Input parameters for HoNi2B2Si: ML-estimated electrical resistivity = 37 μΩ cm
The ML-estimated electrical resistivity of Nb0.6Zr0.4 is of order 43.1 μΩ cm.